crystal  symmetry  case  theory  remark  VBM depth below vacuum [eV]
SrPdNpO6  P-31c  (0001) surface  ML-DFT (r2SCAN)  -  4.14
LaSeF(101̄0) surface  P6₃/mmc, hexagonal  -  ML-r²SCAN+rVV10  -  5.30
CuZnNbO2(SO4)  Cc  (010) surface  ML-DFT (r2SCAN)  -  5.64
FrSbBr4  P2/c  (11-1) surface  ML-r²SCAN+rVV10  -  6.29
Mg₂TiO₄(100) surface  Fd3̄m, cubic  -  ML-DFT (r2SCAN)  -  7.75
Dy₅Al₃Ga₂O₁₅(001) surface  Pnma, orthorhombic  -  ML-DFT (r2SCAN)  4f levels left out  5.90
Nd3CuSe6  P-1  (10-1) surface  ML-r²SCAN+U  4f levels left out  5.32
Cs₂Pb₂Ge₂O₇(0001) surface  P3̄, trigonal  -  ML-DFT (r2SCAN)  -  4.43
RbNbO₂(SeO₄)·H₂O(100) surface  P2₁/c, monoclinic  -  ML-DFT (r2SCAN)  -  6.80
Th₃GeO₈(010) surface  Cmmm, orthorhombic  -  ML-DFT (r2SCAN)  -  6.58
MgNbO3  R-3  (01-12) surface  ML-r²SCAN+rVV10  -  3.55
Ag₆Zr₂O₇(001) surface  P1̄, triclinic  -  ML-DFT (r2SCAN)  -  5.46
Zr₄MnBi₈Se₃O₂₄(101̄) surface  P2₁, monoclinic  -  ML-r²SCAN+U  -  4.79
Ba₃NdRu₂O₉(0001) surface  P6₃/m, hexagonal  -  ML-DFT (r2SCAN)  4f levels left out  1.98
As₄Te₃(010) surface  Pnnm, orthorhombic  -  ML-r²SCAN+rVV10  -  4.83
cubic perovskite CsSrF₃(111) surface  -  -  ML-DFT (r2SCAN)  -  6.51
SbNb₂B₃O₁₂(103) surface  I4₁/amd, tetragonal  -  ML-DFT (r2SCAN)  -  7.55
C₈H₆BrN(101̄) surface  P1̄, triclinic  -  ML-r²SCAN+rVV10  -  5.49
ZnAl2As2Te  Cmc21  (110) surface  ML-r²SCAN+rVV10  -  5.60
InBiAsP(110) surface  Cc, monoclinic  -  ML-DFT (r2SCAN)  -  4.78
InGa2FeO6  C2/m  (100) surface  ML-DFT (r2SCAN)  -  6.39
changchengite (BiIrS)  -  (210) face  ML-DFT (r2SCAN)  -  4.70
Hg₃Zn₄Se₇(101̄0) surface  P6₃, hexagonal  -  ML-DFT (r2SCAN)  -  5.71
CuAuS(010) surface  Pbcm, orthorhombic  -  ML-r²SCAN+rVV10  -  5.51